Sb(0001) on Sr-ended SrHfO3(010) (orthorhombic perovskite structure) by ML-r2SCAN+rVV10 with HSE06 band edges -> ΦBn 3.8 eV